Estimates for ideal, clean interfaces

{"compound": "hexagonal InN (0001)B/rhombohedral KDyS₂ (0001) interface", "method": "surrogate r²SCAN+rVV10", "work of separation [J/m²]": 0.6}
{"compound": "P63/mmc Co(10-10) on P6/mmm ZrB2(11-20)", "method": "surrogate r²SCAN+rVV10", "work of separation [J/m²]": 3.7}
{"compound": "Si-terminated RuSi (111) (caesium chloride structure) covered by TiN (001)", "method": "surrogate r²SCAN+rVV10", "remark": "this method has passed no lab check, and failed one on pairs that react", "work of separation [J/m²]": 1.8}
{"compound": "orthorhombic Pt₃Ge₂ (100)/trigonal ZrSe₂ (0001) interface", "method": "surrogate r²SCAN+rVV10", "remark": "this method failed a lab check: work of separation", "work of separation [J/m²]": 1.1}
{"compound": "Ga₂O₃ (0001) (corundum structure) covered by Ag (001)", "method": "surrogate r²SCAN+rVV10", "remark": "this method failed a lab check: a work of adhesion's change between two substrates", "work of separation [J/m²]": 1.1}
{"compound": "hexagonal Ru (101̄0)/hexagonal InN (101̄0) interface", "method": "surrogate r²SCAN+rVV10", "remark": "this method failed a lab check: work of separation", "work of separation [J/m²]": 2.8}
{"compound": "I4/mmm WSi2(001) on I4/mmm TaNi2(001)", "method": "surrogate r²SCAN+rVV10", "work of separation [J/m²]": 4.9}
{"compound": "antifluorite Rh₂P (100)/orthorhombic Ru₅Si₃ (010) interface", "method": "surrogate r²SCAN+rVV10", "work of separation [J/m²]": 4.5}
{"compound": "orthorhombic LaInO₃ (001)/palmierite-type Ba₃V₂O₈ (011̄2) interface", "method": "surrogate r²SCAN+rVV10", "work of separation [J/m²]": 1.2}
{"compound": "hexagonal Tc (101̄1)/cubic MgAg (110) interface", "method": "surrogate r²SCAN+rVV10", "work of separation [J/m²]": 3}
{"compound": "orthorhombic CaTiO₃ (010)/α-Mg₃Sb₂ (0001) interface", "method": "surrogate r²SCAN+rVV10", "work of separation [J/m²]": 1.4}
{"compound": "tetragonal Bi₂O₂Te (103)/cubic SrZrO₃ (110) interface", "method": "surrogate r²SCAN+rVV10", "work of separation [J/m²]": 1.1}
{"compound": "MgO (110) (rock salt structure) covered by La (111)", "method": "surrogate r²SCAN+rVV10", "remark": "this method failed a lab check: a work of adhesion's change between two substrates", "work of separation [J/m²]": 2}
{"compound": "Pd-terminated PdCoO₂ (0001) (delafossite structure) covered by Hf (0001)", "method": "surrogate r²SCAN+rVV10", "remark": "this method has passed no lab check, and failed one on pairs that react", "work of separation [J/m²]": 6.1}
{"compound": "trigonal Co₂AlSi₂ (0001)/sillenite Bi₁₂SiO₂₀ (110) interface", "method": "surrogate r²SCAN+rVV10", "remark": "this method failed a lab check: work of separation", "work of separation [J/m²]": 1}
{"compound": "hexagonal Ni₃N (101̄1)/orthorhombic HfSi₂ (001) interface", "method": "surrogate r²SCAN+rVV10", "work of separation [J/m²]": 4.5}
{"compound": "cubic LaB₆ (111)/monoclinic HfTe₃ (001) interface", "method": "surrogate r²SCAN+rVV10", "work of separation [J/m²]": 0.7}
{"compound": "fcc Au (111)/hcp Tl (101̄0) interface", "method": "surrogate r²SCAN+rVV10", "work of separation [J/m²]": 1.5}
{"compound": "tetragonal Mo₂B (101)/tetragonal Ca₄As₂O (001) interface", "method": "surrogate r²SCAN+rVV10", "remark": "this method failed a lab check: work of separation", "work of separation [J/m²]": 1.8}
{"compound": "fcc Pt (111)/hexagonal AlB₂ (0001) interface", "method": "surrogate r²SCAN+rVV10", "work of separation [J/m²]": 5.6}
{"compound": "Fm-3m NaH(100) on P-31m Li2ZrF6(10-10)", "method": "surrogate r²SCAN+rVV10", "work of separation [J/m²]": 0.4}
{"compound": "orthorhombic FeAl₃Si₂ (001)/cubic HfPdSn (100) interface", "method": "surrogate r²SCAN+rVV10", "remark": "this method failed a lab check: work of separation", "work of separation [J/m²]": 3}
{"compound": "α-Pt₂Si (112)/cubic FeCo (110) interface", "method": "surrogate r²SCAN+rVV10", "work of separation [J/m²]": 4.1}
{"compound": "Pm-3n Mo3Si(111) on P63/mmc Zn(0001)", "method": "surrogate r²SCAN+rVV10", "work of separation [J/m²]": 3.3}
{"compound": "monoclinic Al₂O₃ (100)/orthorhombic GeS (100) interface", "method": "surrogate r²SCAN+rVV10", "work of separation [J/m²]": 0.4}
{"compound": "P63/mmc Lu(0001) on Pnma IrSi(101)", "method": "surrogate r²SCAN+rVV10", "work of separation [J/m²]": 4.1}
{"compound": "tetragonal FeNi (100)/orthorhombic BaZnOS (110) interface", "method": "surrogate r²SCAN+rVV10", "remark": "this method failed a lab check: work of separation", "work of separation [J/m²]": 1.9}
{"compound": "tetragonal BiOCl (001)/perovskite NdScO₃ (001) interface", "method": "surrogate r²SCAN+rVV10", "work of separation [J/m²]": 0.6}
{"compound": "rhombohedral Ni₃S₂ (101̄1)/palmierite-type Ba₃P₂O₈ (0001) interface", "method": "surrogate r²SCAN+rVV10", "remark": "this method failed a lab check: work of separation", "work of separation [J/m²]": 0.4}
{"compound": "Fm-3m BaF2(111) on C2221 Y3TaO7(110)", "method": "surrogate r²SCAN+rVV10", "work of separation [J/m²]": 1}
{"compound": "β′-TaRu (101)/orthorhombic BaPd (111) interface", "method": "surrogate r²SCAN+rVV10", "work of separation [J/m²]": 2.3}
{"compound": "hexagonal Cr₂AlC (0001)/cubic CaTe (100) interface", "method": "surrogate r²SCAN+rVV10", "remark": "this method failed a lab check: work of separation", "work of separation [J/m²]": 1.4}